These calculated values have been blurred a little, so none is exact.

The approximate HSE number for the binding energy (positive if they attract) (between neutral defects) of the oxygen-sulfur pair (O_{i}–S_{O}) in monoclinic HfO2 (P21/c) (remark: S_O–O_i(0) has rearranged away from the named sites) is about 1.90 eV.
For a trigonal Hf2N2S(0001)/rhombohedral Bi2Se3(0001) stack, the conduction offset (film less substrate) at the approximate r2SCAN+rVV10 with HSE06 band edges level of theory is about 1.34 eV.
As for Cd in place of Ga or In at the interface of In0.25Ga0.75As on GaAs(001) (0.78×10¹⁴ per cm²), the segregation energy (from the interior of GaAs) with approximate r²SCAN comes out at -0.16 eV.
In the approximate HSE description of the Al0.5Ga0.5As/GaAs(001) heterostructure with an interfacial As atom replaced by P (1.56×10¹⁴ per cm²), the shift of the band offsets (Al0.5Ga0.5As less GaAs) is about 0.01 eV.
The predicted transition level above valence band (0/-1) for La on Zr's site next to a vacancy of O in monoclinic ZrO2 (P21/c), using approximate HSE, is 4.35 eV.
The value we adopt for the approximate r2SCAN+rVV10 with HSE06 band edges hole barrier of cubic HoTe(100) on top of orthorhombic GeS(100) (remark: this method failed a lab check: a barrier's change between two metals on one substrate; 4f levels left out) is about 0.99 eV.
